ML-r2SCAN+rVV10 with HSE06 band edges predicts that Na incorporated on the Cd sublattice in Cd4TeSe3 in Pmm2 (in the growth environment that most promotes this defect) (remark: further charges may be stable) has a formation energy ΔEf with the Fermi level at the center of the bandgap of 0.7 eV.

ML-r2SCAN+rVV10 with HSE06 band edges predicts that the BaZrO3(100)/Bi12SiO20(100) interface has a VBO (film relative to the substrate) of -0.2 eV.

ML-r2SCAN+U predicts that GeScF5 in C2/c (remark: without LO-TO splitting) has an ω_max(Γ) of 594 1/cm.

an ML model of a learned potential gives amorphous Si26Sr15.3O41.7N17 a mass density of 3.4 g/cm3.